Estimates, from a fitted model

Nominal ML-estimated E_g of K2Li3InO4: 4.05 eV